At the ML-r2SCAN+rVV10 shifted to the HSE06 gap level, Cd2SeCl2 (space group R-3m) shows a n at 589 nm of 2.28.